{"formula": "cubic ZrMo₂ (100) on top of orthorhombic Bi₂SiO₅ (100)", "xc": "ML-r2SCAN+rVV10", "remark": "this method failed a lab check", "work per unit area to separate the interface into two free surfaces [J m-2]": 4.0}
{"formula": "P4/mmm Sr2Nb5O9(001) on F-43m InP(110), fit 4", "xc": "ML-r2SCAN+rVV10", "remark": "this method failed a lab check", "work per unit area to separate the interface into two free surfaces [J m-2]": 0.9}
{"formula": "Fm-3m K2O(110) on Pnma SrY2O4(001)", "xc": "ML-r2SCAN+rVV10", "remark": "this method failed a lab check", "work per unit area to separate the interface into two free surfaces [J m-2]": 1.1}
{"formula": "trigonal CaZn₂P₂ (0001) on top of B1 CdO (100)", "xc": "ML-r2SCAN+rVV10", "remark": "this method failed a lab check", "work per unit area to separate the interface into two free surfaces [J m-2]": 1.0}